BaSr2Mg2Pt2 (R-3m) by ML-r2SCAN → absorption cross section per particle volume (C_abs/V) for a small sphere immersed in water, 400 to 700 nm 35.0 μm²/μm³